According to ML-r2SCAN+rVV10 with HSE06 band edges, the barium(110)–yttrium disilicate (110) interface has an electron Schottky barrier of 1.14 eV.
At the ML-DFT-r2SCAN level, hafnium oxide covered by crystalline Nb3YN4, with 7 O/nm² at the interface (remark: a learned potential made the glass) shows a rigid work of separation of 4.37 J m-2.
At the ML-r2SCAN+rVV10 on a learned potential's paths level, Co vacancy hopping in rhombohedral Co2Cr2FeLa10Te [R3m] (ion charge: 3, path: the easiest) shows a migration energy of 1.35 eV.
According to ML-DFT-r2SCAN, BaSr2LaFe3Co6 [Cmc21] has an unscreened plasma frequency of 1.87 eV.
According to ML-DFT-r2SCAN, orthorhombic Al6Cu5Ti [Immm] has a predicted energy band gap of 0.00 eV.
According to ML-r2SCAN+rVV10, Fm-3m Al(111) on Fm-3m RbCl(100) (remark: this method failed a lab check) has a work of separation per unit area of 0.26 J m-2.
According to ML-r2SCAN+rVV10 with HSE06 band edges, P6/mmm NbAu2(11-20) on I41/amd BaCu2O2(001) (remark: this method failed a lab check) has an electron Schottky barrier of 0.85 eV.
At the ML-r2SCAN+rVV10 with HSE06 band edges level, C2/c Ba2ZnO3(001) covered by Cmcm titanium disilicide (021), lattice match 2 (remark: this method failed a lab check) shows an electron Schottky barrier of 1.07 eV.
At the ML-DFT-r2SCAN level, LuB3O6 [Pca21] shows a direction-averaged coefficient of linear thermal expansion (CLTE) at 300 K of 5.5 ppm/K.
According to ML-DFT-r2SCAN, rhombohedral C6Ga4Hf3 [R-3m] has an electrical resistivity at 300 K of 34.0 micro-ohm cm.
According to ML-DFT-HSE06, orthorhombic LuScO3 (lutetium scandate) [Pnma] has a predicted energy band gap of 6.45 eV.
According to ML-DFT-r2SCAN, a (01-12)-oriented surface of trigonal Au4Ba3Ca2Zn2 [P-3m1] has an E_surf of 0.53 J m-2.
At the ML-DFT-r2SCAN level, monoclinic Ba2MgPt6Si [C2/m] shows an unscreened plasma frequency of 2.96 eV.
According to ML-DFT-r2SCAN, tetragonal HfScZr2 [P4/mmm] has a predicted energy band gap of 0.00 eV.
At the ML-DFT-HSE06 level, trigonal Mg3SrTe4 [P3m1] shows a predicted energy band gap of 2.52 eV.
At the ML-r2SCAN with HSE06 band edges level, HfPt3 on top of 4H-SiC(000-1) (remark: this method failed a lab check) shows an electron Schottky barrier of 1.09 eV.
According to ML-r2SCAN+rVV10, amorphous Nb83Ti17 oxide (remark: a learned potential made the glass) has an elastic modulus of 72 GPa.
At the ML-r2SCAN with HSE06 band edges level, Yb3Ge5 on top of silicon(110) (remark: this method failed a lab check) shows an electron Schottky barrier of 0.51 eV.
At the ML-r2SCAN+rVV10 level, a (2 1 0)-oriented surface of tetragonal AgGaSnTe4 [I-4] (from the bulk band edges) shows an ionization potential (IP) of 5.23 eV.
According to ML-DFT-r2SCAN, a neutral Pt vacancy in tetragonal BaGaMgPt2 [I-4m2] (under platinum-rich conditions) has a defect formation energy of 1.91 eV.
According to ML-DFT-r2SCAN, the (100) surface of Ca4MgS5 [I4/m] (from the bulk band edges) has an ionization potential (IP) of 5.14 eV.
At the ML-DFT-r2SCAN level, tetragonal In4La3Mg [P4/mmm] shows a bulk elastic modulus of 49.3 GPa.
According to ML-DFT-HSE06, a-Sb55Se32S9Ge4 (remark: a learned potential made the glass) has a predicted energy gap excluding band tails of 1.44 eV.
At the ML-DFT-r2SCAN level, a (0001)-oriented surface of hexagonal Fe2Zr [P63/mmc] shows an E_surf of 2.46 J m-2.
According to ML-DFT-r2SCAN, monoclinic Au2CuSr2 [C2/m] has an unscreened plasma frequency of 3.34 eV.
At the ML-r2SCAN+rVV10 level, 1L-WS2 supported on copper(100) shows an unrelaxed W_sep of 0.95 J m-2.
According to ML-RPBE, the (11-20) surface of Ti2VCr2 [R-3m] has an E_ads(H) from RPBE of -0.91 eV.
According to ML-HSE06 with spin–orbit coupling, In0.125Ga0.875As/AlP0.5625Sb0.4375 on GaAs(001) (remark: this method failed a lab check) has a conduction band offset (AlP0.5625Sb0.4375 relative to In0.125Ga0.875As) of 0.10 eV.
According to ML-r2SCAN+rVV10, a-In37As36Ge27 (remark: a learned potential made the glass) has a material density of 6.06 g/cc.
At the ML-DFT-r2SCAN level, hexagonal AuCu5Ni2Zr [P63/mmc] shows an elastic shear modulus of 62 GPa.
According to ML-r2SCAN with HSE06 band edges, Te on C's site in SiC [R3m] (remark: further charges may be stable) has an E(0/+1) - E_VBM of 2.54 eV.
According to ML-r2SCAN+rVV10, 1L-SnO supported on nickel(111) has an unrelaxed W_sep of 1.76 J m-2.